Estimates, from a fitted model

# ML-estimated heat of formation [eV/atom]; ML-estimated bulk modulus [GPa]; ML-estimated linear expansion coefficient [10⁻⁶ K⁻¹]; ML-estimated melting point [K]
Nd6O19Ta4: -3.57 142 9 2300
Cs4Ag3Cl7: -1.60 19.1 32 670
BO: -2.08 43.1 10 1000
H6WN4: -0.17 23.8 24 590
IrPt3: 0.06 289 8 2000
Fe2O: -0.80 129 13 1500
Rb3LiTe2O8: -1.69 40.3 27 1100
VS0.7Se1.3 (P-3m1): -0.85 48.0 15 1200
ZrPt2: -1.02 199 9 2200
NaLiCl2: -2.12 28.0 41 870
Rh1.22Te1.6S0.4: -0.45 96 12 1300
Nd9Y2Al: -0.14 37.3 13 1100
YRhO3 (Pnma): -2.50 195 8 2100
CoIn: -0.03 121 14 1300
Sr2CO4: -2.79 70 15 1800
AgAlH4: 0.04 24.3 20 470